ML estimates for known or invented materials (not first-principles results).

At the ML-r²SCAN level, Nd<sub>2</sub>Y<sub>6</sub>Te<sub>3</sub>SO<sub>8</sub> (space group C2/m) shows an electron effective mass of 0.93 m_e.

According to ML-HSE, PtWSe<sub>3</sub> (space group P312) has an estimated bandgap of 0.21 eV.

According to ML-r²SCAN, the (011) surface of LiBaCl3 (space group Pnma) has an ionisation energy of 7.24 eV.

According to ML-r²SCAN, the (10-17) La<sub>2</sub>O<sub>3</sub> surface (space group R-3c) has an E<sub>surf</sub> of 0.90 J/m^2.

According to ML-HSE06 with spin–orbit coupling, the junction between In<sub>0.125</sub>Ga<sub>0.875</sub>As<sub>0.25</sub>P<sub>0.75</sub> and GaAs<sub>1−x</sub>Sb<sub>x</sub> (x = 0.4375) grown on GaAs(001) (remark: this method failed a lab check) has a conduction band offset of the second layer with respect to the first layer of -0.07 eV.

According to ML-r²SCAN, Li<sub>4</sub>MgLa<sub>12</sub>Ga<sub>12</sub> (space group I-43m) has an estimated bandgap of 0.00 eV.

According to ML-r²SCAN+D3, amorphous As33Sb6Se27Te34 (remark: a learned potential made the glass) has a formation energy E<sub>f</sub> of 0.04 eV per atom.

According to ML-r²SCAN, the (0 2 1) YRu<sub>2</sub>CP surface (space group Cmcm) has a workfunction of 3.36 eV.

At the ML-r²SCAN level, SrLaFe<sub>2</sub>Ge<sub>2</sub>N<sub>2</sub> (space group P4/mmm) shows an estimated bandgap of 0.00 eV.

At the ML-r²SCAN+rVV10 with HSE06 band edges level, P6/mmm YSi2(10-10) on P41212 SiO2(100) (remark: this method failed a lab check) shows an electron injection barrier of 3.03 eV.

At the ML-r²SCAN level, ReSi3P3 (space group Cm) (at 300 K) shows a lattice thermal conductivity κ<sub>l</sub> in the absence of isotopic disorder of 36 W m-1 K-1.

According to ML-r²SCAN, a-Bi<sub>0.17</sub>As<sub>0.21</sub>Se<sub>0.62</sub> (remark: a learned potential made the glass) has an ε(0) of 17.4.

At the ML-r²SCAN level, the (0001) YbZnSn surface (space group P6<sub>3</sub>/mmc) shows a workfunction of 2.22 eV.

According to ML-r²SCAN, Sc<sub>3</sub>TaO<sub>7</sub> (space group C222<sub>1</sub>) has a Tr(κ<sub>L</sub>)/3 of the isotopically pure material at 300 K (BTE, r2SCAN functional) of 2.94 W m-1 K-1.

At the ML-r²SCAN level, the (11-1) surface of Mg4ZrTiW2N8 (space group Cc) shows an E<sub>surf</sub> of 1.91 J/m^2.

According to ML-HSE06 with spin–orbit coupling, CdS/InAs0.25P0.75 on In0.125Al0.875Sb(001) (remark: this method failed a lab check) has a valence band offset of the first layer with respect to the second layer of -0.92 eV.

At the ML-r²SCAN+U and HSE06 level, Mn3Sb7O13I (space group F-43c) shows an ε<sub>s</sub> of 16.4.

At the ML-r²SCAN level, Nb<sub>6</sub>PtC<sub>4</sub> (space group P2/m) shows a shear modulus of elasticity of 118 GPa.

At the ML-r²SCAN level, BaTcO<sub>4</sub> (space group I4<sub>1</sub>/a) shows an electron effective mass of 3.7 m_e.

At the ML-r²SCAN+D4 level, Y<sub>2</sub>Bi<sub>2</sub>P<sub>2</sub>S<sub>3</sub> (space group P-3m1) shows a bulk modulus of 35.8 GPa.

According to ML-r²SCAN, Ca<sub>2</sub>Mg<sub>13</sub>Pd<sub>5</sub>Au<sub>13</sub> (space group P-3) has a plasma energy of 4.57 eV.

According to ML-r²SCAN+rVV10, 1L-antimonene supported on Pt (110) has an unrelaxed work of adhesion of 3.27 J/m^2.

At the ML-r²SCAN level, amorphous La55Te45 oxide (remark: a learned potential made the glass) shows an estimated E<sub>gap</sub> (incl. tail states) of 2.99 eV.

At the ML model of the study of adsorption in HSE06 (starting from r²SCAN's structures) level, the (1 1 0) V surface (space group Im-3m) shows an E<sub>ad</sub> of O using HSE06 of -2.69 eV.

At the ML-r²SCAN level, K<sub>2</sub>V<sub>12</sub>Ga<sub>3</sub>Pd<sub>5</sub> (space group Pm) shows a bulk resistivity at room temperature of 97 micro-ohm cm.

At the ML-r²SCAN+rVV10 level, Ca<sub>6</sub>Ga<sub>3</sub>Cu<sub>6</sub>Bi<sub>3</sub>As<sub>7</sub> (space group P-6) shows an estimated bandgap of 0.00 eV.

According to ML-RPBE, the (1 0 -1) Au<sub>8</sub>Cu<sub>3</sub>Ga<sub>4</sub>Pb<sub>2</sub>Sb<sub>2</sub> surface (space group P1) has a C adsorption energy (RPBE) of 3.98 eV.

At the ML-HSE06 with spin–orbit coupling level, the junction between GaP<sub>1−x</sub>Sb<sub>x</sub> (x = 0.875) and InAs grown on InAs(001) (remark: this method failed a lab check) shows a conduction band offset of the second layer with respect to the first layer of -0.79 eV.

At the ML-r²SCAN+rVV10 level, GaSe (0001) [P-6m2] on tetragonal CuBSe<sub>2</sub> (101) (remark: this method failed a lab check) shows an ideal work of separation of 0.31 J/m^2.

At the ML-r²SCAN+rVV10 level, a-Hf<sub>0.6</sub>Ge<sub>0.28</sub>Si<sub>0.12</sub>O<sub>2</sub> (remark: a learned potential made the glass) shows a Young's modulus of 109 GPa.

At the ML-HSE level, Zr<sub>2</sub>Ti<sub>2</sub>SeI<sub>10</sub>O (space group P2<sub>1</sub>2<sub>1</sub>2<sub>1</sub>) shows an ε<sub>∞</sub> of 5.01.

According to ML-r²SCAN+rVV10 with HSE06 band edges, monolayer MoSSe (S side down) on In(001) (remark: this method failed a lab check) has an electron injection barrier of 0.26 eV.